Estimated by a model fitted to DFT

ML-r2SCAN+rVV10 run on Fm-3m AcH2(110)/P-3m1 TiS2(0001) stack (remark: this method failed a lab check: work of separation) finished: work of separation W_sep = 1.75 J m⁻²
ML-r2SCAN+rVV10 run on I-42m Cu2HgSiTe4(001) on I4/mmm Bi2O2Se(101) finished: work of separation W_sep = 0.52 J m⁻²
ML-r2SCAN+rVV10 run on P4/mbm Nb3Si2(100)/Im-3m Mo(110) stack finished: work of separation W_sep = 4.31 J m⁻²
ML-r2SCAN+rVV10 run on La(111)/Ta-terminated 211 MAX-structured Ta2AlC(0001) (remark: this method has passed no lab check, and failed one on pairs that react) finished: work of separation W_sep = 3.13 J m⁻²
ML-r2SCAN+rVV10 run on P-31c Ti3O(10-10)/P2/c InTaO4(010) stack (remark: this method failed a lab check: work of separation) finished: work of separation W_sep = 3.31 J m⁻²
ML-r2SCAN+rVV10 run on Fd-3m LaMg2(111) on Pm-3n W(111) finished: work of separation W_sep = 3.46 J m⁻²
ML-r2SCAN+rVV10 run on P4/mmm CuAu(001)/I4/mcm CoSn2(110) stack finished: work of separation W_sep = 2.71 J m⁻²
ML-r2SCAN+rVV10 run on P63/mmc Ti3Al(20-21)/P-6m2 WC(11-20) stack finished: work of separation W_sep = 5.51 J m⁻²
ML-r2SCAN+rVV10 run on P63/mmc NiAs(10-10)/P4132 Ta3Al2C(100) stack finished: work of separation W_sep = 2.85 J m⁻²
ML-r2SCAN+rVV10 run on P4/mmm PdHg(101)/Cmcm CaTi2O4(010) stack finished: work of separation W_sep = 2.01 J m⁻²
ML-r2SCAN+rVV10 run on F-43m BAs(100) on Fm-3m RbCl(110) finished: work of separation W_sep = 0.31 J m⁻²
ML-r2SCAN+rVV10 run on Fm-3m RbCl(100) on Fd-3m Y2Ti2O7(100) finished: work of separation W_sep = 0.56 J m⁻²